Estimates only: a machine-learned model predicted what each named method would give, and no value below is a calculation or measurement. Some random noise has been added.

Question: For a complex of a Li dopant on a Si site and a Si monovacancy in zinc-blende GeSi (F-43m, ordered alloy structure), what is the pair binding energy (isolated defects minus complex) for neutral defects in ML-estimated DFT-HSE06? Answer: 1.83 eV.
Turning to Bi on O's site next to interstitial Cr in β-Ga2O3 (C2/m), the ML-estimated DFT-HSE06 E$_b$ (positive if bound) for neutral pair from neutral constituents amounts to 1.2 eV.
For the NbCr2 (relaxed from COD 1524739)/Si (111) interface with interstitial vanadium (remark: an idealized interface), we find the ML-estimated DFT-r2SCAN segregation energy (negative when the best interface site is more stable than a site inside the semiconductor) to be -3.1 eV.
Here the binding energy (positive if they attract) (between neutral defects) for the Si–C complex (Si_Cu–C_i) in Cu2 O1 (Pn-3m) is given by ML-estimated DFT-HSE06 as about 1.8 eV.
The value we adopt for the ML-estimated DFT-HSE06 interstitial detachment energy (cost of moving the added interstitial far from the cluster, all species neutral) of the tantalum interstitial added to the dopant-decorated vacancy Sn4V in Ge is 2.3 eV.
In the case of substitutional Re on the Si site paired with the Zr interstitial in zinc-blende Si0.5Ge0.5 (F-43m, #216, chemically ordered alloy), the E_bind for neutral defects (energy released on pairing) from ML-estimated DFT-HSE06 is about 2.0 eV.
Checked the ML-estimated DFT-HSE06 cumulative binding energy for the vacancy-centred Ge2N2V cluster in diamond cubic Si (Fd-3m) (remark: all defects neutral) and got 6.1 eV.
For the interfacial segregation energy of an extra hydrogen atom between lattice sites at the interface of Ge (001) with an overlayer of Al0.8Y0.2O1.5 (remark: an idealized interface; a learned potential made the glass), ML-estimated DFT-r2SCAN yields -1.9 eV.
ML-estimated DFT-HSE06 Eb for neutral pair from neutral constituents (positive means attraction) for the Au interstitial neighboring the Cl interstitial in zinc-blende gallium monophosphide: 0.80 eV.
The value we adopt for the ML-estimated DFT-HSE06 binding energy E_b (neutral defects, positive means attraction) of substitutional Pt on the Ti site neighboring an interstitial Cu atom in rutile (TiO2) is 2.0 eV.
Applied to a Hf–Sb defect pair (Hf_i–Sb_O) in monoclinic ZrO2, ML-estimated DFT-HSE06 gives the complex binding energy (neutral defects, positive means attraction) as about 2.2 eV.
ML-estimated DFT-r2SCAN dopant segregation energy (best interface site relative to the semiconductor interior, negative if the interface is preferred) for ruthenium at an interstitial site at the junction of NiSb and Si (001) (remark: an idealized interface): about -2.98 eV.
Question: For In2O3 (110) (bixbyite type) coated with Sc (0001), with boron impurities at 1.0e15 cm⁻² at the boundary (remark: this method failed a lab check: a work of adhesion's change between two substrates), what is the work of separation in ML-estimated r2SCAN+rVV10? Answer: 4.6 J/m^2.
Method: ML-estimated DFT-r2SCAN; property: segregation energy per atom (most stable interface position minus a position inside the semiconductor); structure: oxygen at an interstitial site at the interface of Hf5Ga3 on Si (001) (remark: an idealized interface); value: about -1.3 eV.
